Estimated by a model fitted to DFT

formula, method, remark, result
MoN(11-20)/Ta3N5(110) interface, surrogate r2SCAN+rVV10, this method failed a lab check: work of separation, ideal work of separation (W_sep) 2.62 J/m^2
Bi(0001) deposited on rock salt-structured SrO(001), surrogate r2SCAN+rVV10, this method failed a lab check: a work of adhesion's change between two substrates, separation work 0.39 J/m^2